ML estimates for materials that may not exist (not calculations):

With ML-HSE06, we obtain for a La antisite on the K site (La_K) in LaKS2 in No. 166 (remark: further charges may be stable) a (+/0) thermodynamic transition level above the valence band edge of 3.38 eV.

Calculations on In0.5Ga0.5P/Al0.625Ga0.375P on InP(001) with ML-HSE06 with spin–orbit coupling (remark: this method failed a lab check) yield a CBO (Al0.625Ga0.375P relative to In0.5Ga0.5P) of -0.13 eV.

Calculations on RhRuCr4 in No. 216 with ML-r2SCAN yield a shear modulus of elasticity of 134 GPa.

Calculations on the (Ag_Ca + Ca_Ag) defect complex in AgCa2Sr in No. 63 (charge: 0) with ML-r2SCAN yield a swap energy ΔE_swap for two nearby atoms of 1.28 eV.

Calculations on Ga(010) on LiTaO3(10−10) (lithium niobate structure) with ML-r2SCAN+rVV10 with HSE06 band edges yield an electron barrier height of 1.08 eV.

With ML-r2SCAN, we obtain for In3ZnMg6 in No. 11 a formation energy of -0.07 eV/atom.

Calculations on monolayer phosphorene on Zn(0001) with ML-r2SCAN+rVV10 yield a Wad (unrelaxed) of 0.55 J m-2.

Calculations on the (1 1 0) surface plane of PdGe in No. 198 with ML-r2SCAN yield a surface energy of 0.70 J m-2.

Calculations on an interstitial Li atom (Li_i) in ordered Mg0.5Zn0.5S in No. 85 with ML-HSE06 (remark: further charges may be stable) yield a (+/0) thermodynamic transition level above the valence band edge of 3.78 eV.

With ML-r2SCAN+rVV10, we obtain for Hf15.8La14.7Y6.3O63.2 glass (remark: a learned potential made the glass) a per-atom formation energy of -3.77 eV/atom.

With ML-r2SCAN, we obtain for the neutral Se vacancy (V_Se) in kesterite SnBeCu2Se4 (Se-rich) a formation energy of 1.95 eV.

Calculations on the Cd vacancy (V_Cd) in ordered Cd0.8Zn0.2Te in No. 160 (in the growth that favours it most) with ML-r2SCAN+rVV10 with HSE06 band edges (remark: further charges may be stable) yield a midgap formation energy of 0.91 eV.